formula & symmetry & case & method & remark & result \\
\hline
amorphous Co68Hf13B19 & - & - & ML-DFT (r2SCAN) & a learned potential made the glass & ρ 9.86 g/cm^3 \\
BaSrSF2 & I4mm, no. 107 & - & ML-DFT (r2SCAN) & - & compression modulus 54 GPa \\
Y10Zn5Co4Pt6 & P4/mbm & - & ML-DFT (r2SCAN) & - & formation energy per atom -0.74 eV/atom \\
Nb2MoAl & Ama2, no. 40 & - & ML-DFT (r2SCAN) & - & shear modulus 72 GPa \\
In0.5625Ga0.4375As–InAs heterointerface, pseudomorphic on AlAs(001) & - & - & ML-HSE06+SOC & this method failed a lab check & VBM of In0.5625Ga0.4375As relative to InAs -0.14 eV \\
Ca3Se4In4 & I-43m, no. 217 & In_Se + Se_In antisite pair, charge: 0 & ML-DFT (r2SCAN) & - & energy cost of swapping two nearby atoms 2.44 eV \\
Sc2AlN3 & Cmc21, no. 36 & point defect Va_N & ML-hybrid DFT (HSE06) & further charges may be stable & trap level Et − Ev (+/0) 2.75 eV \\
BeAl2O4 (101)–Os (0001) interface & - & - & ML-r2SCAN+rVV10 with HSE06 band edges & - & n-type barrier height 4.80 eV \\